Approximate values: calculated results with some random noise added.

Within the approximate r²SCAN with hybrid band edges approximation, the valence band offset (barrier for holes) for the amorphous SiO1.22N0.52/Ga2AsSb interface (remark: a learned potential made the glass; this method failed its lab check) takes the value about 2.67 eV.
In approximate HSE06 (VASP, unrelaxed, k points: 2), the change in electron Schottky barrier height associated with sulfur in place of germanium at site 6, coordinated to 7 Ti and 2 Si, inside the amorphous Ti0.62(Si,Ge)0.38 layer contacting the Si0.5Ge0.5 substrate (sample 4) is 0.00 eV.
Next is the P-on-Ge substitutional defect with 4 Ti and 2 Ge neighbours in the amorphous Ti0.33(Si,Ge)0.67 overlayer on Si0.5Ge0.5 (contact sample 1, site 7), where approximate HSE06 with spin–orbit coupling puts the ΔE_seg (bulk reference) at about -1.5 eV.
Note on a defect pair of a substitutional Al impurity at the La site and a substitutional Y impurity at the La site in hexagonal lanthanum oxide (P-3m1, trigonal): acceptor level (0/-) above E_v with approximate PBE0 is about 5.5 eV.
Based on approximate DFT-r2SCAN, the double acceptor level (-/2-) above E_v for a defect pair of a substitutional Si impurity at the As site and a substitutional Zn impurity at the Ga site in zinc-blende gallium arsenide (F-43m, cubic) is estimated at 0.42 eV.
Going by approximate r²SCAN+rVV10 with HSE06 band edges, the ΔE_v (TlF3 relative to BaSe) for orthorhombic TlF3(010) on top of cubic BaSe(100) should be about -3.9 eV.
Going by approximate r²SCAN+rVV10 with HSE06 band edges, the ΔE_c (MnSe relative to BaSnF6) for cubic MnSe(100) on top of rhombohedral BaSnF6(10-10) should be 0.41 eV.
Q: What is the approximate DFT-HSE06 segregation energy from bulk In0.5Al0.5As for Zn substituting for Al, Ga or In at the In0.5Al0.5As/In0.5Ga0.5As(001) interface (1.44×10¹⁴ atoms/cm²)? A: -0.17 eV.
Next is a defect pair of a substitutional C atom and a Cl interstitial defect in c-silicon (remark: the host may rearrange around C_Si–Cl_i(0)), where approximate DFT-HSE06 puts the pairing energy for neutral defects (positive if bound) at about 0.36 eV.
This section concerns Ti3AlC2 in contact with 4H-SiC(000-1) (remark: this method failed its lab check), whose E_F − E_v at the interface in approximate r²SCAN with HSE06 band edges is 2.6 eV.
The approximate r²SCAN with HSE06 band edges E_c − E_F at the interface for IrGe in contact with α-Ga2O3(11-20) (remark: this method failed its lab check) is about 0.86 eV.
According to approximate DFT-HSE06, the metastable donor level (+/0) below E_c for a defect pair of a substitutional N impurity at the O site and a substitutional N impurity at the O site in monoclinic ordered Hf0.5Zr0.5O2 (Pc, monoclinic, ordered alloy phase) equals about 2.91 eV.
Our approximate r²SCAN+rVV10 with HSE06 band edges estimate of the ΔE_c (GaTe relative to HfS3) for GaTe on HfS3 is about 1.0 eV.
